{"formula": "Lu₃AsSe₃", "sg": "I4₁32, no. 214", "xc": "ML-DFT-HSE06", "predicted bandgap energy [eV]": 1.06}